Predictions of a model fitted to DFT (not first-principles results):

## β-Ga$_2$O$_3$/β-(Al$_{0.125}$Ga$_{0.875}$)$_2$O$_3$ heterostructure grown on β-Al$_{0.5}$In$_{0.5}$GaO$_3$(010)
an ML model of a dielectric-dependent hybrid + SOC results
remark: this method failed a lab check
E$_v$(first layer) - E$_v$(second layer): -0.03 eV

## β-Al$_{0.75}$In$_{0.25}$GaO$_3$/β-(Al$_{0.375}$Ga$_{0.625}$)$_2$O$_3$ heterostructure grown on β-Al$_{0.25}$Ga$_{1.75}$O$_3$(−201)
an ML model of a dielectric-dependent hybrid + SOC results
remark: this method failed a lab check
E$_v$(first layer) - E$_v$(second layer): 0.18 eV

## β-Ga$_2$O$_3$/β-(Al$_{0.75}$In$_{0.25}$)$_2$O$_3$ heterostructure grown on β-In$_{0.25}$Ga$_{1.75}$O$_3$(010)
an ML model of a dielectric-dependent hybrid + SOC results
remark: this method failed a lab check
E$_v$(first layer) - E$_v$(second layer): 0.26 eV

## KTaO$_3$/Ba$_{0.5}$Sr$_{0.5}$TiO$_3$ heterostructure grown on CaTiO$_3$(001)
an ML model of a dielectric-dependent hybrid + SOC results
remark: this method failed a lab check
E$_v$(first layer) - E$_v$(second layer): -0.59 eV

## Ba0.5Sr0.5TiO3/SrSnO3 on BaSn0.5Ti0.5O3(001)
an ML model of a dielectric-dependent hybrid + SOC results
remark: this method failed a lab check
E$_v$(first layer) - E$_v$(second layer): 0.99 eV

## β-(In$_{0.125}$Ga$_{0.875}$)$_2$O$_3$/β-AlIn$_{0.5}$Ga$_{0.5}$O$_3$ heterostructure grown on β-Al$_{0.5}$Ga$_{1.5}$O$_3$(010)
an ML model of a dielectric-dependent hybrid + SOC results
remark: this method failed a lab check
E$_v$(first layer) - E$_v$(second layer): 0.00 eV

## LaScO$_3$/PbSnO$_3$ heterostructure grown on KTaO$_3$(001)
an ML model of a dielectric-dependent hybrid + SOC results
remark: this method failed a lab check
E$_v$(first layer) - E$_v$(second layer): -0.50 eV

## Ca$_{0.5}$Pb$_{0.5}$Zr$_{0.25}$Ti$_{0.75}$O$_3$/Sr$_{0.5}$Pb$_{0.5}$HfO$_3$ heterostructure grown on KTaO$_3$(001)
an ML model of a dielectric-dependent hybrid + SOC results
remark: this method failed a lab check
E$_v$(first layer) - E$_v$(second layer): 0.31 eV

## BaSnO$_3$/SrGeO$_3$ heterostructure grown on Ca$_{0.5}$Pb$_{0.5}$Hf$_{0.25}$Sn$_{0.75}$O$_3$(001)
an ML model of a dielectric-dependent hybrid + SOC results
remark: this method failed a lab check
E$_v$(first layer) - E$_v$(second layer): -0.83 eV

## SrZr0.5Hf0.5O3/SrSnO3 on LaGa0.75Sc0.25O3(001)
an ML model of a dielectric-dependent hybrid + SOC results
remark: this method failed a lab check
E$_v$(first layer) - E$_v$(second layer): 0.31 eV

## Ba0.5Sr0.5HfO3/KNbO3 on NaTa0.25Nb0.75O3(001)
an ML model of a dielectric-dependent hybrid + SOC results
remark: this method failed a lab check
E$_v$(first layer) - E$_v$(second layer): -0.11 eV

## β-Al$_{0.75}$In$_{0.5}$Ga$_{0.75}$O$_3$/β-Al$_{0.25}$In$_{0.25}$Ga$_{1.5}$O$_3$ heterostructure grown on β-In$_{0.5}$Ga$_{1.5}$O$_3$(001)
an ML model of a dielectric-dependent hybrid + SOC results
remark: this method failed a lab check
E$_v$(first layer) - E$_v$(second layer): -0.01 eV